Estimated by a model fitted to DFT

## wurtzite BeO, nitrogen substituting for oxygen beside hafnium at a beryllium site
surrogate HSE06 results
remark: shallow levels aren't counted
transition level above valence band (+1/-1): 7.62 eV

## CaF2 in Fm-3m, Mn_i defect next to interstitial H
estimated HSE06 results
remark: shallow levels aren't counted
(0/-1) level measured from the valence band maximum: 7.49 eV

## α-Al2O3 in R-3c, In_Al substitution paired with a lanthanum atom occupying an aluminum site
ML-estimated HSE06 results
remark: shallow levels aren't counted
transition level above valence band (+2/+1): 0.34 eV

## diamond, one Pt atom in place of a host C atom in the first coordination shell of the B_C substitutional defect
ML-estimated HSE06 results
remark: shallow levels aren't counted
transition level above valence band (0/-1): 2.81 eV

## cubic BAs in F-43m, Mg on the B sublattice immediately neighbouring Be occupying one B site
estimated HSE06 results
remark: shallow levels aren't counted
ε(-1/-2) above the valence band maximum: 0.5 eV

## o-HfO₂ in Pca2₁, defect pair of a vanadium interstitial and W replacing Hf
surrogate hybrid DFT (HSE06) results
remark: shallow levels aren't counted
(2-/3-) charge transition level above the VBM: 4.97 eV

## α-quartz SiO2, silicon vacancy next to an extra, interstitial fluorine atom
ML-estimated HSE06 results
remark: shallow levels aren't counted
transition level above valence band (+1/0): 1.54 eV

## bixbyite Sc2O3, Mg on Sc's site next to interstitial Ni
ML-HSE06 results
remark: shallow levels aren't counted
transition level above valence band (+2/+1): 1.18 eV